Estimated by a model fitted to DFT

Crystal  Functional  Work of separation [J/m²]
film of RuAl(111) on TaB₂(0001)  ML-estimated r2SCAN+rVV10  5.29
film of YSe(100) on Ag(111)  ML-estimated r2SCAN+rVV10  1.24